ML-HSE06 predicts that glassy S-Ge-Si (17 at.% Ge and 11 at.% Si, balance S) (remark: a learned potential made the glass) has an estimated gap without tail states of 3.3 eV. ML-HSE06+SOC gives the Ga0.6875In0.3125As/Ga0.6875Al0.3125P interface (substrate: InP(001)) (remark: this method failed a lab check) an electron barrier from the first layer into the second of 0.4 eV. ML-r²SCAN gives La7Ga3Cu2O16 [C2/m, #12] a formation energy of -2.9 eV/atom. ML-r²SCAN predicts that amorphous Ni64B35C1 (remark: a learned potential made the glass) has a formation energy of -0.1 eV/atom. ML-r²SCAN predicts that Hf2NbV4Fe4Mo [Cmce] has a formation energy of -0.1 eV/atom. ML-r2SCAN+rVV10 gives monolayer Bi2Se3 on Tl(10-10) a unrelaxed work of separation of 0.5 J/m². ML-r2SCAN+rVV10 predicts that LiTi6B10Sb2 [P-3m1, #164] has a shear modulus of 101 GPa. ML-r2SCAN+rVV10 gives Ba12In3RhTe16 [C2, #5] an estimated band gap of 1.1 eV. ML-RPBE gives Rb30Zn3Hg2Se8S12(011) surface [P1, #1] an adsorption energy of S by RPBE of -0.4 eV. ML-HSE06 predicts that glassy Al-La-Si-Ti-O (cation ratio Al:La:Si:Ti = 39:27:19:15) (remark: a learned potential made the glass) has an estimated gap with tail states of 4.9 eV. ML-r²SCAN predicts that amorphous Al2O3 with a largely disordered LuTi overlayer (remark: a learned potential made the glass; this method failed a lab check) has an effective work function of 3.3 eV. ML-r2SCAN+rVV10 predicts that glassy Ge-In-O (cation ratio Ge:In = 97:3) (remark: a learned potential made the glass) has a Young's modulus of 44 GPa.